Surrogate-model predictions

Pm-3m FeRh(110) on P63mc CdS(10-10) was studied in ML-predicted r2SCAN+rVV10 (remark: this method failed a lab check: work of separation), where its interface separation energy equals 1.39 J/m². Fd-3m ZrW2(110) on P6/mmm YGa2(10-11) was studied in ML-predicted r2SCAN+rVV10, where its interface separation energy equals 3.24 J/m². I4/mcm CoSn2(110) on P6/mmm ZrB2(10-11) was studied in ML-predicted r2SCAN+rVV10, where its interface separation energy equals 2.23 J/m². Within ML-predicted r2SCAN+rVV10, CdTe(110) (F-43m) on BaTiO3(11-20) (R3m) is found to have an interface separation energy of 0.46 J/m². LaOF(001) (P4/nmm) on AlP(110) (F-43m) was studied in ML-predicted r2SCAN+rVV10, where its interface separation energy equals 1.49 J/m². Within ML-predicted r2SCAN+rVV10, MgAg(100) (Pm-3m) on NbB(010) (Cmcm) is found to have an interface separation energy of 3.46 J/m². Within ML-predicted r2SCAN+rVV10, B13C2(0001) (R-3m) on Al(111) (Fm-3m) is found to have an interface separation energy of 2.92 J/m². a Mg(0001) coating on MgWO4(010) was studied in ML-predicted r2SCAN+rVV10 (remark: this method failed a lab check: a work of adhesion's change between two substrates), where its work of interfacial separation per unit area equals 0.61 J/m². BaMoO3(110) (Pm-3m) on NaH(100) (Fm-3m) was studied in ML-predicted r2SCAN+rVV10 (remark: this method failed a lab check: work of separation), where its interface separation energy equals 0.98 J/m². RhSi(111) (P213) on Pt2B(0001) (P63/mmc) was studied in ML-predicted r2SCAN+rVV10, where its interface separation energy equals 3.44 J/m². BaPd(010) (Cmcm) on CaCN2(01-12) (R-3m) was studied in ML-predicted r2SCAN+rVV10 (remark: this method failed a lab check: work of separation), where its interface separation energy equals 0.43 J/m². a Mg(0001) coating on SnO(001) was studied in ML-predicted r2SCAN+rVV10 (remark: this method failed a lab check: a work of adhesion's change between two substrates), where its work of interfacial separation per unit area equals 0.34 J/m². Within ML-predicted r2SCAN+rVV10, a Pb(001) coating on Al-terminated Nb2AlC(0001) (remark: this method has passed no lab check, and failed one on pairs that react) is found to have a work of interfacial separation per unit area of 1.52 J/m². HfB2(0001) (P6/mmm) on Ag2SO4(011) (Fddd) was studied in ML-predicted r2SCAN+rVV10 (remark: this method failed a lab check: work of separation), where its interface separation energy equals 2.82 J/m². Within ML-predicted r2SCAN+rVV10, LaScO3(001) (Pnma) on Ge3N4(10-10) (P31c) is found to have an interface separation energy of 2.28 J/m². Within ML-predicted r2SCAN+rVV10, MnPt(001) (P4/mmm) on Pt2Si(101) (I4/mmm) is found to have an interface separation energy of 3.4 J/m². LaAlO3(100) (Pm-3m) on ZnAs(100) (Pbca) was studied in ML-predicted r2SCAN+rVV10, where its interface separation energy equals 1.29 J/m². a Ru(0001) coating on TiSi(110) was studied in ML-predicted r2SCAN+rVV10 (remark: this method has passed no lab check, and failed one on pairs that react), where its work of interfacial separation per unit area equals 4.26 J/m². Cr3C2(001) (Pnma) on SrPd5(10-10) (P6/mmm) was studied in ML-predicted r2SCAN+rVV10, where its interface separation energy equals 4.07 J/m². TiAlN2(001) (P4/mmm) [rock salt (100)] on Ni2B(211) (I4/mcm) was studied in ML-predicted r2SCAN+rVV10, where its interface separation energy equals 3.05 J/m². Co(110) (Fm-3m) on BaPd(010) (Cmcm) was studied in ML-predicted r2SCAN+rVV10, where its interface separation energy equals 1.7 J/m². Within ML-predicted r2SCAN+rVV10, CuS(0001) (P63/mmc) on Si(100) (Fd-3m) (remark: this method failed a lab check: work of separation) is found to have an interface separation energy of 1.88 J/m². Sn(110) (I41/amd) on PtGe(101) (Pnma) was studied in ML-predicted r2SCAN+rVV10, where its interface separation energy equals 1.91 J/m². Within ML-predicted r2SCAN+rVV10, LaPd3(100) (Pm-3m) on Mo2B(001) (I4/mcm) is found to have an interface separation energy of 4.08 J/m².